Estimates, from a fitted model

Columns: ML-estimated rigidity [GPa]; ML-estimated compression modulus [GPa]; ML-estimated characteristic Debye temperature [K]; ML-estimated thermal conductivity [W/(m K)]; ML-estimated volume per atom [Å³]
Sr₃Ce₂Pr₆Al₆O₂₄ is 100 164 530 3.05 12.1
MnV₂ is 76 192 490 29.0 13.0
Sm₀.₂Ce₀.₈ is 15 24.3 140 7.7 34
AgYO₂ is 34 116 300 6.7 16.4
Ir₀.₉₈Ru₀.₀₂ is 210 351 410 130 14.2
Cu₀.₉₉Bi₀.₀₁S is 23 78 280 12.2 16.9
Hg0.3Zn0.7Se is 23 60 220 1.47 24
Nd₀.₆Pr₀.₄P is 50 84 330 2.60 25
NiB₂ is 120 241 740 49.6 7.7
Zr₂MoC₃ is 180 247 700 19.8 12.0
S₀.₁Nb₀.₉C₀.₉₆₄ (Fm3̄m) is 180 280 720 27.5 11.3
Ca₃La₇Al₆B₃O₂₇ is 63 139 500 2.18 12.3
CHfNRh is 110 253 400 13.7 11.4
Zr₈V₄N₆O₁₇ is 80 191 530 3.85 11.3
Ta₆MnSiC₄ is 140 266 410 14.7 12.7
BaFe₂O₇Sm₂ is 72 149 430 3.51 13.1
FeCoF₆ is 32 21.0 360 3.67 12.6
GeC₀.₈₅N₀.₁₅ is 110 146 600 52 13.1
Mn₂.₈₂Pt₀.₁₈In is 45 86 290 4.68 15.8
LiInTe₂O₈ is 62 121 440 6.8 11.6
AlHf3C is 100 143 350 20.0 17.3
Fe₁.₂Cr₁.₈O₄ is 65 187 530 6.5 10.5
Cu₂Ga₀.₀₉Ge₀.₉₁Se₃ is 22 47.6 240 1.57 22
Sn0.34Ge0.66 is 36 64 290 11.9 26
EuB₂C₂ is 90 108 530 27.8 11.3
Nb8C7 is 180 275 700 41.4 11.7
CsP₀.₀₅Nb₀.₉₅F₆ is 7.4 12.1 170 0.97 18.2
NbVW is 67 238 320 50.0 16.0
Al₂HgO₄ is 62 178 410 4.59 10.8
Ta₀.₀₀₇₆Nb₀.₇₅₄₄B₂ is 210 260 860 65 9.1
AlB₂W₂ is 170 276 530 29.2 11.0
Sr₂YZn₃O₇ is 51 112 410 2.52 13.8